These calculated values have been blurred a little, so none is exact

With approximate hybrid DFT (HSE06), we obtain for a C dopant on an Al site neighboring a Ge dopant on an Al site in sapphire (Al₂O₃) an ε(2+/+) − Ev of 4.46 eV.

With approximate hybrid DFT (HSE06), we obtain for a silicon divacancy in 4H-SiC (remark: v_Si–v_Si(-1) can rearrange into a lower defect; v_Si–v_Si(-2) can rearrange into a lower defect; the host may rearrange around v_Si–v_Si(-1)) an ε(−/2−) − Ev of 2.06 eV.

With approximate hybrid DFT (HSE06), we obtain for Mg on Si's site next to Si on N's site in beta-Si3N4 in P63/m a pairing energy (energy released on pairing) for Mg_Si′′ + Si_N′ ⇌ (Mg_Si–Si_N)′′′ of -1.46 eV.

Calculations on a Hf dopant on a Si site neighboring the H interstitial in low quartz (SiO₂) with approximate hybrid DFT (HSE06) yield a pairing energy (energy released on pairing) for neutral defects of 0.07 eV.

With approximate hybrid DFT (HSE06), we obtain for a C dopant on a N site neighboring a Zn dopant on an Al site in wurtzite AlN a pairing energy (energy released on pairing) for C_N× + Zn_Al′ ⇌ (C_N–Zn_Al)′ of 0.29 eV.

With approximate hybrid DFT (HSE06), we obtain for a Ga dopant on a Zn site neighboring an In dopant on a Zn site in zincite (ZnO) a pairing energy (energy released on pairing) for EF at the CBM of -0.37 eV.

With approximate hybrid DFT (HSE06), we obtain for a F dopant on an O site neighboring a Si dopant on a Ga site in monoclinic Ga₂O₃ (remark: F_O–Si_Ga(0) has rearranged away from the named sites; at or just beyond a band edge in HSE06) an Ec − ε(2+/0) of -0.19 eV.

With approximate DFT (r2SCAN), we obtain for Tiᵢ diffusion in zinc-blende AlAs in F4̄3m, #216 (charge state +1, unpaired electrons: 3) an E_mig for 3D diffusion of 1.3 eV.